- La₂Sb/InGaP₂(001) contact: ML-r²SCAN with HSE06 band edges (remark: this method failed a lab check) electron barrier 0.48 eV
- PdSn/GaSb(001) contact: ML-r²SCAN with HSE06 band edges (remark: this method failed a lab check) electron barrier 0.37 eV
- LaOs2 on 4H-SiC(0001): ML-r²SCAN with HSE06 band edges (remark: this method failed a lab check) electron barrier 0.98 eV
- Mg₂Er/GaN(101̄0) contact: ML-r²SCAN with HSE06 band edges (remark: this method failed a lab check; 4f levels left out) electron barrier 0.73 eV